Machine-learning estimates, not calculations

According to ML-r2SCAN+rVV10, P6/mmm ScB2(11-20) on Fm-3m TiN(100) has a work of separation per unit area of 2.24 J/m2.
At the ML-r2SCAN+rVV10 level, a Pd (111) [Fm-3m]/ZrS2 (0001) [P-3m1] junction (remark: this method failed a lab check: work of separation) shows a work of separation per unit area of 1.51 J/m2.
At the ML-r2SCAN+rVV10 level, I4/mcm CoSn2(100) on Fm-3m CoSi2(110) shows a work of separation per unit area of 1.81 J/m2.
According to ML-r2SCAN+rVV10, an Au (100) [Fm-3m]/As (0001) [R-3m] junction has a work of separation per unit area of 1.2 J/m2.
According to ML-r2SCAN+rVV10, a Cr5B3 (112) [I4/mcm]/Sr3As4 (010) [Fdd2] junction (remark: this method failed a lab check: work of separation) has a work of separation per unit area of 2.44 J/m2.
According to ML-r2SCAN+rVV10, a Cu6Sn5 (100) [C2/c]/AlInP2 (112) [P-4m2] [zincblende (110)] junction (remark: this method failed a lab check: work of separation) has a work of separation per unit area of 1.19 J/m2.
According to ML-r2SCAN+rVV10, a NdMg2 (111) [Fd-3m]/ZrW2 (110) [Fd-3m] junction has a work of separation per unit area of 3.22 J/m2.
According to ML-r2SCAN+rVV10, an YN (100) [Fm-3m]/BAs (110) [F-43m] junction has a work of separation per unit area of 0.7 J/m2.
According to ML-r2SCAN+rVV10, a ZnS (0001)B [P63mc]/Sb2Te2Se (0001) [R-3m] junction has a work of separation per unit area of 0.25 J/m2.
According to ML-r2SCAN+rVV10, a TiAl (001) [P4/mmm]/AuSn4 (010) [Ccce] junction has a work of separation per unit area of 3.52 J/m2.
According to ML-r2SCAN+rVV10, a Pm (0001) [P63/mmc]/Al5C3N (0001) [P63/mmc] junction (remark: this method failed a lab check: work of separation) has a work of separation per unit area of 1.75 J/m2.
According to ML-r2SCAN+rVV10, a BeSe (110) [F-43m]/Gd2Sn2O7 (110) [Fd-3m] junction has a work of separation per unit area of 1.04 J/m2.
According to ML-r2SCAN+rVV10, I-42d CuAlTe2(001) on P-4m2 CdZnTe2(001) [zincblende (100)] has a work of separation per unit area of 0.44 J/m2.
According to ML-r2SCAN+rVV10, a LaSn3 (111) [Pm-3m]/K2S (111) [Fm-3m] junction (remark: this method failed a lab check: work of separation) has a work of separation per unit area of 0.28 J/m2.
According to ML-r2SCAN+rVV10, Fm-3m YSe(100) on Pnma LaYO3(100) (remark: this method failed a lab check: work of separation) has a work of separation per unit area of 1.24 J/m2.
According to ML-r2SCAN+rVV10, Pm-3m TbHg(110) on Fd-3m Ge(100) (remark: this method failed a lab check: work of separation) has a work of separation per unit area of 2.06 J/m2.